Values estimated by a neural network for materials that may not exist

Crystal & Symmetry & Functional & Remark & Result \\
\hline
tetragonal SrPt₂Sn₂ & P4/nmm, No. 129 & ML-r2SCAN & - & R at λ = 450 nm 48.2 % \\
CeTbCa2As2O2 & P4mm & ML-r2SCAN & 4f levels left out & estimated smallest direct band-gap energy E_g,dir 0.27 eV \\
tetragonal ScNi₈ & I4/mmm, No. 139 & ML-r2SCAN & - & interband imaginary permittivity ε″ at 5 eV 6.92 \\
orthorhombic TiFeAg₅O₆ & Pmmn, No. 59 & ML-r2SCAN shifted to the HSE06 gap & - & reciprocal dispersive power 9.7 \\
trigonal ScNbV₄ & P3̄, No. 147 & ML-r2SCAN & - & absolute DOS spin polarization at E_F 1.6 % \\
orthorhombic Cs₂NiCl₅ & Pca2₁, No. 29 & ML-r2SCAN shifted to the HSE06 gap & - & n(0) 1.94 \\
tetragonal Cu₄Pb₉O₂₀ & I4₁/a, No. 88 & ML-r2SCAN+U & - & total magnetic moment per atom 0.001 μB/atom \\
orthorhombic Nd₂BiInO₇ & Imma, No. 74 & ML-r2SCAN & - & vibrational Helmholtz energy A_vib at 200 K 43.4 meV/atom \\